Estimates for ideal, clean interfaces

| Formula | Method | Remark | Work of separation [J/m²] |
|---|---|---|---|
| P4/mmm PdHg(110) on I4/mmm Bi2O2Se(101) | surrogate r2SCAN+rVV10 | this method failed a lab check: work of separation | 0.7 |
| Mo(110) [Im-3m]/TiS2(0001) [P-3m1] stack | surrogate r2SCAN+rVV10 | this method failed a lab check: work of separation | 2.4 |
| Rb2Se3(010) [Cmc21]/Sr2B2O5(001) [P21/c] stack | surrogate r2SCAN+rVV10 | - | 0.5 |
| MgO(100) [Fm-3m]/NaMgAs(001) [P4/nmm] stack | surrogate r2SCAN+rVV10 | - | 0.4 |
| HoTl(110) [Pm-3m]/Pt2Ge(10-11) [P-62m] stack | surrogate r2SCAN+rVV10 | - | 3.4 |
| YSi2(11-20) [P6/mmm]/NbRu(101) [P4/mmm] stack | surrogate r2SCAN+rVV10 | - | 3.1 |
| I4/m Hf5Te4(110) on Im-3m Nb(110) | surrogate r2SCAN+rVV10 | - | 2.3 |
| Pm-3n V3Sn(100) on Im-3m Ta(100) | surrogate r2SCAN+rVV10 | - | 4.3 |